Estimates, from a fitted model

Columns: ML-estimated incompressibility [gigapascals]; ML-estimated thermal conductivity [W/(m K)]; ML-estimated elastic modulus [GPa]; ML-estimated melting temperature [kelvin]
Ca5P3O12.025F0.99H0.01 is 95 2.00 108 1912
Ga1.002Fe0.0029Al0.0001HO2 (Pnma) is 134 6.3 204 1279
MgSi2NiO6 is 139 6.2 214 1791
InHCl2 is 12.0 0.90 12.7 291
Ho2Mg17 is 39.8 32.7 62 985
KCdZn$_2$F$_7$ is 68 2.16 71 1130
Rb6TeSe2Br18 is 15.5 0.441 19.2 874
W$_2$Se$_3$S is 54 27.9 94 1609
LaNi2Ga is 85 15.8 79 1343
Ba$_2$Pd$_2$Tl is 44.3 7.9 46.5 1039
CuHg$_2$Se$_3$ is 57 1.04 46.0 969
Ca$_2$Ir is 54 29.6 58 1275
Al$_4$CuO$_{10}$ is 159 9.4 232 1465
Fe3As8Pt is 149 7.0 236 1311
ZnBrF is 32.4 1.93 43.1 818
Li2Yb2WO7 is 129 3.10 172 1875
K(FeAs$_3$)$_4$ is 106 3.34 162 1231
As$_{0.71}$P$_{0.29}$ is 32.0 7.2 57 822
Ba$_2$NaScO$_4$ is 85 1.66 109 1849
IrSbBi is 127 5.8 170 1437
BaLa4Al2H6O13 is 94 1.73 111 1360
Co$_5$Ge$_2$ (Ibam) is 188 13.8 182 1279
Rb$_5$Te$_3$ is 16.1 0.81 20.4 1030
K$_{0.98}$Li$_{0.02}$ is 3.38 85 2.38 336